Please note that all values here are machine-learned estimates of the indicated method's results, not actual calculations or measurements. Some random noise has been added.

The ML-r²SCAN+rVV10 result for the impurity-modified work of separation of the interface between Cu(001) and SnO2(110) containing oxygen at an areal density of 3.5 nm^-2 (remark: this method failed a lab check: a work of adhesion's change between two substrates) is 1.86 J m⁻².
In this work, the relaxed work of adhesion for Co(0001) bonded to Y2SiO5(001) with a sheet density of 4.1e14 boron atoms per cm² in between (remark: not checked against measurements) at the ML-r2SCAN level is 1.4 J m⁻².
Note that the ML-r2SCAN relaxed separation work for W(110) bonded to C-terminated W2C(110) with sulfur at an areal density of 7.5 nm^-2 in between (remark: not checked against measurements) is about 0.7 J m⁻².
Property: relaxed film-substrate work of separation; system: a film of Nb(110) on MgO(001) with 1.00 ML of boron at the interface (remark: not checked against measurements); ML-r2SCAN value: 0.43 J m⁻².
We consider the In(101)-on-polar orthorhombic hafnia-type ZrO2(210) interface carrying sulfur at 12.9 atoms per nm² (remark: not checked against measurements), for which the ML-r2SCAN relaxed work of separation is about 0.5 J m⁻².
System: Co(0001) deposited over oxygen at a coverage of 1/2 ML on Ta2O5(100) (remark: not checked against measurements); functional: ML-r2SCAN; relaxed separation work: 0.3 J m⁻².
Evaluating the relaxed separation work (lower of the values for leaving the impurity on the film or on the substrate) for a layer of Au(001) on a substrate of YF3(111) with chlorine at a dose of 1.2e15 cm^-2 sandwiched between them (remark: not checked against measurements) with ML-r2SCAN gives 0.2 J m⁻².
Note that the ML-r2SCAN relaxed separation energy per unit area for Ru(0001)/BaO-terminated BaZrO3(001) with oxygen at a coverage of 0.35 ML between film and substrate (remark: not checked against measurements) is about 0.45 J m⁻².
Here the relaxed work of separation (cost per unit area of detaching the film, with the impurity on the more favourable face) for a layer of Au(111) on a substrate of LiNbO3(11-20) with boron at 2.4 atoms per nm² sandwiched between them (remark: this method failed a lab check: a work of adhesion's change between two substrates) is given by ML-r²SCAN+rVV10 as 0.98 J m⁻².
The ML-r2SCAN functional places the relaxed work of separation (impurity left on the energetically preferred surface) for an overlayer of Pt(001) on TeO2(101) with an amount of carbon equivalent to 0.35 ML at the buried interface (remark: not checked against measurements) at 0.5 J m⁻².
The ML-r2SCAN result for the work of separation (relaxed separated slabs minus the joined interface, per unit area, with the impurity on its preferred side) of an interface holding hydrogen at 5.8 atoms per nm² between TiN(001) and C49-type TiSi2(111) (remark: not checked against measurements) is about 0.54 J m⁻².
With ML-r2SCAN, the relaxed work of separation (impurity left on the energetically preferred surface) for the Sn(100)/LiNbO3(11-20) stack with 7.3e14 fluorine atoms per square centimetre between the layers (remark: not checked against measurements) is about 1.1 J m⁻².
Note that the ML-r²SCAN+rVV10 work of separation (relaxed, with the impurity staying on whichever surface gives the lower energy) for the Ca(111)-on-B-terminated W2B(001) interface carrying chlorine at 0.67 monolayer coverage (remark: this method has passed no lab check, and failed one on pairs that react) is 2.1 J m⁻².
According to ML-r2SCAN, the work of separation for the Na(110)/C54-type TiSi2(001) stack with fluorine impurities at 7.1e14 cm⁻² between the layers (remark: not checked against measurements) equals 1.0 J m⁻².
